Task: estimate the ML-r2SCAN with HSE06 band edges result for 3C-SiC(001) covered by titanium diboride (remark: this method failed a lab check).
Answer: electron injection barrier 0.32 eV

Task: estimate the ML-r2SCAN+rVV10 result for C$_{2}$CoCuFeO$_{7}$ (No. 5) (temperature: 300 K).
Answer: isotope-pure lattice thermal conductivity (LTC) 2.07 W/mK

Task: estimate the ML-DFT-r2SCAN result for a V$_{O}^{0}$ center in strontium zirconate (No. 221) (O-rich).
Answer: energy of formation 6.72 eV

Q: What does ML-r2SCAN+rVV10 with HSE06 band edges give for scandium phosphate (100) covered by cobalt aluminide (110)?
A: The electron injection barrier is 2.09 eV.